Q: What does ML-DFT-r2SCAN give for a neutral vacant nitrogen site in cobalt hydrogencyanamide (space group Pnnm) (N-rich)?
A: The formation energy E<sub>f</sub> is 1.48 eV.

Q: What does ML-rev-vdW-DF2 give for plutonium ditelluride (0001) (space group P-3m1)?
A: The γ<sub>surf</sub> is 0.16 J m-2.

Task: estimate the ML-DFT-r2SCAN result for Rb3LiOsO4 (space group C2/c).
Answer: enthalpy of formation -1.52 eV per atom

Task: estimate the ML-r²SCAN, quasi-harmonic to first order result for Hf<sub>2</sub>Co<sub>2</sub>GeSb (space group P-4m2).
Answer: mean linear thermal expansion coefficient at 300 K from r2SCAN 8.2 ×10⁻⁶ K⁻¹

Task: estimate the ML-DFT-r2SCAN result for SnP3 on AlGaN2(0001).
Answer: interface energy 1.24 J m-2

Q: What does ML-r²SCAN+rVV10, from the Fermi surface give for Nb<sub>3</sub>Se<sub>2</sub> (space group I4/mmm)?
A: The mean intraband plasma frequency is 4.23 eV.

Q: What does ML-DFT-r2SCAN give for Zn<sub>2</sub>Hg<sub>2</sub>TeSe<sub>3</sub> (space group C2) (temperature: 300)?
A: The Tr(κ<sub>L</sub>)/3 of the isotopically pure material at 300 K (BTE, r2SCAN functional) is 0.85 W/(m·K).

Q: What does ML-DFT-r2SCAN give for GeSi<sub>16</sub>Se<sub>15</sub>S<sub>16</sub> (space group P1)?
A: The predicted band-gap energy is 2.09 eV.

Q: What does ML-RPBE give for Li<sub>2</sub>NiSn (010) (space group Pmn2<sub>1</sub>)?
A: The RPBE adsorption energy of H is -0.44 eV.

Q: What does ML-r²SCAN+rVV10 give for CaAlZn<sub>2</sub>PS<sub>3</sub> (space group P-42m)?
A: The bulk modulus is 66 GPa.

Q: What does ML-DFT-r2SCAN give for Cr8GeTe2 (space group C2/m)?
A: The enthalpy of formation is 0.01 eV per atom.

Task: estimate the ML model of a dielectric-dependent hybrid+SOC result for β-Al0.5Ga1.5O3/β-Al1.25Ga0.75O3 on β-Al0.25Ga1.75O3(001) (remark: this method failed a lab check).
Answer: CBO (β-Al<sub>1.25</sub>Ga<sub>0.75</sub>O<sub>3</sub> relative to β-Al<sub>0.5</sub>Ga<sub>1.5</sub>O<sub>3</sub>) 0.73 eV

Task: estimate the ML-DFT-r2SCAN result for Sr8Al8Zn3Pd9 (space group Cm).
Answer: enthalpy of formation -0.64 eV per atom

Q: What does ML-DFT-r2SCAN give for KHg<sub>2</sub>InS<sub>4</sub> (space group I-4)?
A: The predicted band-gap energy is 1.06 eV.

Task: estimate the ML-r²SCAN+rVV10 with HSE06 band edges result for Pm-3m LaPd3(110) on Fm-3m CdF2(111) (remark: this method failed a lab check).
Answer: barrier height Φ<sub>Bn</sub> 0.18 eV

Q: What does ML-r²SCAN+rVV10 give for glassy B<sub>0.86</sub>La<sub>0.14</sub>O<sub>1.5</sub> (remark: a learned potential made the glass)?
A: The formation energy is -2.76 eV per atom.